P21/m TaSe3(10-1) on Pmc21 AlInN2(100) [wurtzite (11-20)]
functional: ML-r2SCAN+rVV10 with HSE06 band edges
remark: this method failed a lab check
Φ_Bn: 1.2 eV